compound; symmetry; method; m_e* along c [m0]
Rb2WI4Cl2; R3; ML-r²SCAN+U+rVV10; 2.51
Cs2PdSe2; Ibam; ML-r²SCAN+rVV10; 3.7
In3Ag3GeSe4S4; P-1; ML-r²SCAN+rVV10; 0.191
KTmGeO4; Pnma; ML-DFT (r2SCAN); 0.46
K2LiYF6; Immm; ML-r²SCAN+U; 0.62
Li3Ga3SiSe8; P-4; ML-r²SCAN+rVV10; 0.46
CdInAsTe; R3m; ML-r²SCAN+rVV10; 0.053
Co2Ti3O9; P6_3/m; ML-DFT (r2SCAN); 2.71
Ca4Sm4Zn3PtO15; P6_3mc; ML-DFT (r2SCAN); 4.0
SrCuOF; P-1; ML-DFT (r2SCAN); 0.73
Y3ScAg4Te4S4; P-1; ML-DFT (r2SCAN); 1.03
Mg2ZrO4; Imma; ML-DFT (r2SCAN); 1.36
Tl4In8Ag3I12Br6; P4/mnc; ML-r²SCAN+rVV10; 0.45
C10H16Cl2N4O8; P-1; ML-DFT (r2SCAN); 5.7
CsCdOsF7; Cmcm; ML-DFT (r2SCAN); 24.2
Cs3Tl2Cl9; R-3c; ML-r²SCAN+rVV10; 0.72
Be2MnTe3; Pnna; ML-r²SCAN+rVV10; 2.71
Ag2HgS2F20; I4_1/amd; ML-DFT (r2SCAN); 3.3
Na4LiZn2GaAs4; P-1; ML-DFT (r2SCAN); 0.180
AgAsSnS4; I-4; ML-DFT (r2SCAN); 1.27
Sn3W(AsO4)6; R3; ML-DFT (r2SCAN); 6.9
Sr2CaAsO4F; Fmmm; ML-DFT (r2SCAN); 1.12
CsKMgF4; I4mm; ML-DFT (r2SCAN); 0.54
UBr2Cl; Cmcm; ML-r²SCAN+rVV10; 1.74